Machine-learning estimates, not calculations

When Y5Si3 (10-10) [P6_3/mcm] on nickel diantimonide (010) [Pnnm] is calculated with ML-estimated r2SCAN+rVV10, the work of separation is 2.15 J/m². When Pd2B (010) [Pnnm] on lanthanum monotelluride (100) [Fm-3m] is calculated with ML-estimated r2SCAN+rVV10, the work of separation is 2.1 J/m². We ran ML-estimated r2SCAN+rVV10 on AlInP2 (112) [P-4m2] [zincblende (110)] on zirconium oxysulfide (110) [P2_13] and found that its work of separation is 1.52 J/m². When palladium monosilicide (101) [Pnma] on Mn2Au (110) [I4/mmm] is calculated with ML-estimated r2SCAN+rVV10, the work of separation is 2.47 J/m².